# Values estimated by a neural network for known or invented materials

## YIr$_2$GaB (#63)
ML-r2SCAN meta-GGA results
resistivity times mean free path along best axis: 14.1 ×10⁻¹⁶ Ω m²